Approximate values: calculated results with some random noise added.

Density functional theory with approximate HSE06 hybrid DFT puts the pairing energy (neutral defects, isolated defects minus complex) for the boron–vacancy complex (BSi–VSi) in 4H-silicon carbide (remark: B_Si–v_Si(0) can rearrange into a lower defect; B_Si–v_Si can rearrange into a lower defect; v_Si can rearrange into a lower defect) at about 0.46 eV.
Within approximate HSE06 hybrid DFT, the metastable acceptor ionization energy (−1/0) for the silicon–vacancy complex (SiGa–VIn) in IGZO (P2/m, chemically ordered alloy) (remark: Si_Ga–v_In(0) can rearrange into a lower defect; Si_Ga–v_In can rearrange into a lower defect) comes to 0.44 eV.
We consider vanadium migration by the interstitial mechanism in SiC (P63mc, 4H, charge +2, unpaired electrons: 3), for which the approximate r2SCAN meta-GGA ΔEm for migration in the (0 0 1) plane is 2.8 eV.
The approximate r2SCAN meta-GGA data give the lowest obtained energy ΔE_min at 4.22 Å defect spacing and charge -2, measured from the closest-pair configuration for the carbon–zirconium complex (CO–ZrHf) in ferroelectric orthorhombic hafnium oxide as 0.2 eV.
The approximate r2SCAN meta-GGA number for the lowest obtained energy ΔE_min at 4.37 Å defect spacing and charge 0, measured from the closest-pair configuration of Ti on Al's site next to Zn on Al's site in wurtzite AlN (P63mc) is 0.2 eV.
The approximate PBE0 transition level ε(0/+1) measured from the VBM for the zirconium–zirconium complex (ZrAl–ZrAl) in aluminum nitride is 5.40 eV.
Approximate HSE06 hybrid DFT predicts the pairing energy (neutral defects, isolated defects minus complex) for the vacancy–hydrogen complex (V_Si–H_i) in 3C-silicon carbide (F-43m) (remark: v_Si–H_i can rearrange into a lower defect; v_Si can rearrange into a lower defect) to be 4.73 eV.
The approximate r²SCAN+rVV10 with HSE06 band edges result for the CBO (top layer − the bottom layer) of the tin disulfide/hafnium nitride chloride vdW heterojunction is about -0.5 eV.
The approximate r2SCAN meta-GGA value of the transition level ε(0/+1) measured from the VBM for the hafnium–tin complex (HfSi–SnSi) in α-quartz silica (P3221) is about -0.22 eV.
System: the carbon–chlorine complex (CAl–ClO) in alpha-alumina (remark: a lower state of C_Al–Cl_O(+3) may be missing; C_Al–Cl_O can rearrange into a lower defect); functional: approximate r2SCAN meta-GGA; transition level ε(+2/+3) measured from the VBM: about -0.39 eV.
